Estimates for ideal, clean interfaces

We ran ML-estimated r2SCAN+rVV10 on Ta(110) on Si-ended CoSi(111) (FeSi structure) (remark: this method has passed no lab check, and failed one on pairs that react) and found that its work of separation is 4.75 J/m².